ML-r²SCAN, against HSE06's band edges gives C on O's site in NaPtRhO4 (Pnma) a min(ET − EV, EC − ET) for the deepest defect level of 1.03 eV.
ML-r²SCAN+rVV10, against HSE06's band edges gives interstitial N (N_i) in rhombohedral germanium diiodide (GeI2) (R-3m) a min(ET − EV, EC − ET) for the deepest defect level of 0.88 eV.
ML-r²SCAN+rVV10, against HSE06's band edges gives interstitial H (H_i) in tetragonal Cu2MgTiTe4 (P-42m) a min(ET − EV, EC − ET) for the deepest defect level of 0.66 eV.
ML-r²SCAN, against HSE06's band edges gives Fe on Al's site in Ag2Al2SeS3 (C2) a min(ET − EV, EC − ET) for the deepest defect level of 1.05 eV.
ML-r²SCAN+rVV10, against HSE06's band edges gives interstitial H (H_i) in orthorhombic Mn2MgSiS4 (Pmn2_1) a min(ET − EV, EC − ET) for the deepest defect level of 1.25 eV.
ML-r²SCAN, against HSE06's band edges gives Y on the Ho site (Y_Ho) in rhombohedral Y3HoO6 (R-3) (remark: 4f levels left out) a min(ET − EV, EC − ET) for the deepest defect level of 0.73 eV.
ML-r²SCAN, against HSE06's band edges predicts that interstitial Tc in Ba3Mo2O9 (R-3c) has a min(ET − EV, EC − ET) for the deepest defect level of 2.09 eV.
ML-r²SCAN+rVV10, against HSE06's band edges predicts that a Pb dopant on a Ge site (Pb_Ge) in monoclinic germanium disulfide (GeS2) (P2_1/c) has a min(ET − EV, EC − ET) for the deepest defect level of 1.21 eV.
ML-r²SCAN, against HSE06's band edges gives Mn on Bi's site in La4Bi2O9 (P1) a min(ET − EV, EC − ET) for the deepest defect level of 1.74 eV.
ML-r²SCAN, against HSE06's band edges predicts that interstitial H (H_i) in cubic ordered Mg0.75Hg0.25S (P-43m) has a min(ET − EV, EC − ET) for the deepest defect level of 0.54 eV.
ML-r²SCAN+rVV10, against HSE06's band edges predicts that interstitial C (C_i) in orthorhombic ZrIBr2 (Pmmn) has a min(ET − EV, EC − ET) for the deepest defect level of 0.349 eV.
ML-r²SCAN, against HSE06's band edges gives Sb on S's site in HgZn3S4 (Pmn21) a min(ET − EV, EC − ET) for the deepest defect level of 1.17 eV.
ML-r²SCAN, against HSE06's band edges predicts that a Fe dopant on an Al site (Fe_Al) in monoclinic LaAlSiO5 (P2_1/c) has a min(ET − EV, EC − ET) for the deepest defect level of 2.18 eV.
ML-r²SCAN, against HSE06's band edges predicts that a Sb dopant on a Te site (Sb_Te) in orthorhombic BaTe2O6 (Cmcm) has a min(ET − EV, EC − ET) for the deepest defect level of 1.15 eV.
ML-r²SCAN, against HSE06's band edges gives interstitial Al in SrBr2 (Fm-3m) a min(ET − EV, EC − ET) for the deepest defect level of 2.40 eV.
ML-r²SCAN, against HSE06's band edges predicts that a Sn dopant on a S site (Sn_S) in rhombohedral ZnAlAsS (R3m) has a min(ET − EV, EC − ET) for the deepest defect level of 1.01 eV.
ML-r²SCAN+rVV10, against HSE06's band edges gives interstitial S (S_i) in orthorhombic W3TeSe5 (Cmc2_1) a min(ET − EV, EC − ET) for the deepest defect level of 0.386 eV.
ML-r²SCAN, against HSE06's band edges predicts that interstitial B (B_i) in strontium hexagallate magnetoplumbite has a min(ET − EV, EC − ET) for the deepest defect level of 0.62 eV.
ML-r²SCAN, against HSE06's band edges predicts that a Na dopant on a Ga site (Na_Ga) in cubic ordered In0.25Ga0.75P (P-43m) has a min(ET − EV, EC − ET) for the deepest defect level of 0.73 eV.
ML-r²SCAN, against HSE06's band edges predicts that interstitial Ga in FeGaO3 (Pnma) has a min(ET − EV, EC − ET) for the deepest defect level of 1.29 eV.
ML-r²SCAN+rVV10, against HSE06's band edges gives an Al dopant on a Be site (Al_Be) in orthorhombic ZnBe3Se4 (Pmn2_1) a min(ET − EV, EC − ET) for the deepest defect level of 0.62 eV.
ML-r²SCAN+rVV10, against HSE06's band edges predicts that a Fe dopant on an Al site (Fe_Al) in orthorhombic Al4Sb2Te2Se (Cmc2_1) has a min(ET − EV, EC − ET) for the deepest defect level of 0.72 eV.
ML-r²SCAN, against HSE06's band edges predicts that interstitial Ti (Ti_i) in monoclinic LaCu2AlTe2Se2 (P2_1/m) has a min(ET − EV, EC − ET) for the deepest defect level of 0.454 eV.
ML-r²SCAN, against HSE06's band edges gives interstitial F (F_i) in tetragonal AlSiAsO6 (P4_2nm) a min(ET − EV, EC − ET) for the deepest defect level of 2.06 eV.
ML-r²SCAN, against HSE06's band edges gives a Mg dopant on a Sc site (Mg_Sc) in cubic LuSc3O6 (Ia-3) a min(ET − EV, EC − ET) for the deepest defect level of 0.97 eV.
ML-r²SCAN, against HSE06's band edges gives interstitial Na (Na_i) in monoclinic ordered In0.5Al0.5BO3 (C2/c) a min(ET − EV, EC − ET) for the deepest defect level of 0.88 eV.
ML-r²SCAN, against HSE06's band edges predicts that interstitial Li (Li_i) in YSGG garnet has a min(ET − EV, EC − ET) for the deepest defect level of 0.63 eV.
ML-r²SCAN, against HSE06's band edges gives interstitial Co (Co_i) in monoclinic magnesium molybdate (MgMoO4) (C2/m) a min(ET − EV, EC − ET) for the deepest defect level of 2.15 eV.
ML-r²SCAN, against HSE06's band edges gives interstitial H (H_i) in alpha-calcium fluoride a min(ET − EV, EC − ET) for the deepest defect level of 3.33 eV.
ML-r²SCAN, against HSE06's band edges predicts that interstitial F (F_i) in monoclinic HfNb8Ge2Bi4O24 (P2/c) has a min(ET − EV, EC − ET) for the deepest defect level of 0.385 eV.
ML-r²SCAN, against HSE06's band edges predicts that a B dopant on a Ge site (B_Ge) in orthorhombic Mg2GaGe2N5 (Cmc2_1) has a min(ET − EV, EC − ET) for the deepest defect level of 0.90 eV.